The ML-estimated thermal conductivity of Ag17SnSb3S15 takes the value 0.15 W m⁻¹ K⁻¹.
The ML-estimated thermal conductivity of Ca4LuB3O10 takes the value 2.1 W m⁻¹ K⁻¹.
The ML-estimated thermal conductivity of ErMg4Bi3S10 takes the value 1.1 W m⁻¹ K⁻¹.
The ML-estimated thermal conductivity of WSe2O9 takes the value 2.3 W m⁻¹ K⁻¹.
The ML-estimated thermal conductivity of LiSmSO takes the value 18 W m⁻¹ K⁻¹.
The ML-estimated thermal conductivity of Gd2BH3O3 takes the value 4.6 W m⁻¹ K⁻¹.
The ML-estimated thermal conductivity of Pd0.513Fe2.462Cl0.4O3.6 takes the value 2.6 W m⁻¹ K⁻¹.